Rough figures, taken from calculations and perturbed at random.

Within the approximate HSE06 approximation, the migration barrier (within the (0 0 1) plane) for interstitial Ni (Ni_i) diffusion in bulk 2H-MoS2 (#194, neutral charge state) takes the value about 1.2 eV.
Q: What is the approximate HSE06 migration barrier (in all three dimensions) for interstitial Cl (Cl_i) diffusion in bixbyite Sc2O3 (#206, 1- charge state) (remark: In r2SCAN a form with the displaced host atom further from the guest, or the host further rearranged, lies up to 0.6 eV below the lowest compact form)? A: about 2.0 eV.
With exchange and correlation described by approximate HSE06, the migration barrier (along [1 -1 0]) for interstitial F (F_i) diffusion in rutile TiO2 (#136, 1+ charge state) (remark: At the highest saddle the closed shell isn't the lowest electronic state) is about 2.91 eV.
The approximate HSE06 result for the migration barrier (within the (0 0 1) plane) of interstitial N (N_i) diffusion in bulk 2H-WSe2 (#194, neutral charge state, unpaired electrons: 1) is 2.8 eV.
Note on V_Zr-mediated Mg_Zr diffusion in monoclinic ZrO2 (#14, 6- charge state) (remark: The guest and the vacancy have formal charges of one sign, so they may repel, and be kept together only by the definition): migration barrier (along [0 0 1]) with approximate HSE06 is 2.13 eV.
Approximate r2SCAN migration barrier (in all three dimensions) for V_C-mediated Te_C diffusion in diamond-cubic C (#227, neutral charge state) (remark: r2SCAN's barrier changed by -0.51 eV from the smaller supercell to the larger, so it may not be converged in the cell's size): 10.95 eV.
Approximate r2SCAN predicts the migration barrier (in all three dimensions) for interstitial Ar (Ar_i) diffusion in zincblende BAs (#216, neutral charge state) to be 1.66 eV.
The approximate HSE06 value of the migration barrier (in all three dimensions) for V_B-mediated Fe_B diffusion in zincblende BN (#216, 3- charge state, unpaired electrons: 1) is about 3.98 eV.
If you need the migration barrier (in all three dimensions) for interstitial Be (Be_i) diffusion in zincblende ZnS (#216, 2+ charge state), approximate HSE06 gives 1.34 eV.
In the case of interstitial H (H_i) diffusion in hexagonal BN (#194, 1+ charge state), the migration barrier (within the (0 0 1) plane) from approximate HSE06 is about 0.9 eV.
For V_Si-mediated Bi_Si diffusion in 4H-SiC (#186, 1+ charge state, unpaired electrons: 2), the migration barrier (within the (0 0 1) plane) expected from approximate r2SCAN is 6.74 eV.
For Ar migration by the interstitial mechanism in BAs (F-43m, zinc-blende, charge 0), the migration barrier (in all three dimensions) expected from approximate r2SCAN is 1.83 eV.
